Estimates for ideal, clean interfaces

Within surrogate r2SCAN+rVV10, a film of LiTl(110) (Pm-3m) on Mo5Si3(110) (I4/mcm) is found to have a work of separation of 2.1 J/m².

Within surrogate r2SCAN+rVV10, a film of RbO(011) (Immm) on Te(10-10) (P3121) is found to have a work of separation of 0.4 J/m².

Within surrogate r2SCAN+rVV10, a film of SrMg2N2(0001) (P-3m1) on BP(111)B (F-43m) is found to have a work of separation of 2.9 J/m².

Within surrogate r2SCAN+rVV10, a film of TiB(001) (Pnma) on Pd(100) (Fm-3m) is found to have a work of separation of 4.9 J/m².

Within surrogate r2SCAN+rVV10, a film of Tc(10-10) (P63/mmc) on NiSi(001) (Pnma) is found to have a work of separation of 4.3 J/m².

Within surrogate r2SCAN+rVV10, Cd(0001) on N-ended Ti3AlN(111) (antiperovskite structure) (remark: this method has passed no lab check, and failed one on pairs that react) is found to have a work of separation of 1.5 J/m².

a film of Ti3AlC(100) (Pm-3m) on GaSb(110) (F-43m) was studied in surrogate r2SCAN+rVV10 (remark: this method failed a lab check: work of separation), where its work of separation equals 1.8 J/m².

a film of CoGe2(111) (Cmce) on Ni3S2(01-12) (R32) was studied in surrogate r2SCAN+rVV10, where its work of separation equals 2.4 J/m².

Within surrogate r2SCAN+rVV10, the interface between Pd(001) and α-cristobalite-structured SiO2(111) (remark: this method failed a lab check: a work of adhesion's change between two substrates) is found to have a work of separation of 0.9 J/m².

Ti(0001) on Nb2O5(100) (B-type pentoxide structure) was studied in surrogate r2SCAN+rVV10 (remark: this method failed a lab check: a work of adhesion's change between two substrates), where its work of separation equals 4.3 J/m².

Within surrogate r2SCAN+rVV10, Pm-3m HoRh(100) on Fm-3m Pb(111) is found to have a work of separation of 2.5 J/m².

Within surrogate r2SCAN+rVV10, a film of Ni3Sn4(001) (C2/m) on InGaAs2(100) (P-4m2) [zincblende (110)] (remark: this method failed a lab check: work of separation) is found to have a work of separation of 1.2 J/m².

Within surrogate r2SCAN+rVV10, Fm-3m Au(100) on C2/m CuAl(11-2) is found to have a work of separation of 2.8 J/m².

a film of NbAs(001) (I41md) on CaAg(010) (Cmcm) was studied in surrogate r2SCAN+rVV10, where its work of separation equals 2.1 J/m².

Fm-3m NaF(100) on Pm-3m KMgF3(100) was studied in surrogate r2SCAN+rVV10, where its work of separation equals 0.5 J/m².

Within surrogate r2SCAN+rVV10, a film of Pd4S(001) (P-421c) on Hf2Si(101) (I4/mcm) is found to have a work of separation of 5 J/m².

Within surrogate r2SCAN+rVV10, a film of Sb(0001) (R-3m) on GeSe(001) (Pnma) (remark: this method failed a lab check: work of separation) is found to have a work of separation of 0.3 J/m².

Within surrogate r2SCAN+rVV10, a film of SrN2O6(100) (Pa-3) on HgF2(100) (Fm-3m) is found to have a work of separation of 0.7 J/m².

Within surrogate r2SCAN+rVV10, a film of Mo2C(010) (Pbcn) on Ti5Se4(100) (I4/m) is found to have a work of separation of 2.2 J/m².

Within surrogate r2SCAN+rVV10, a film of Nb3Ge(111) (Pm-3n) on Cr2AlC(0001) (P63/mmc) is found to have a work of separation of 4.3 J/m².

a film of Mo(100) (Im-3m) on TiGe2(111) (Fddd) was studied in surrogate r2SCAN+rVV10, where its work of separation equals 4.1 J/m².

a film of ScNbO4(010) (P2/c) on BeS(100) (F-43m) was studied in surrogate r2SCAN+rVV10, where its work of separation equals 1.9 J/m².

Within surrogate r2SCAN+rVV10, P3221 CaIr2P2(10-10) on F-43m NdPdBi(100) is found to have a work of separation of 2.2 J/m².

Within surrogate r2SCAN+rVV10, a film of CoGe(110) (C2/m) on Ho(10-10) (P63/mmc) is found to have a work of separation of 3.6 J/m².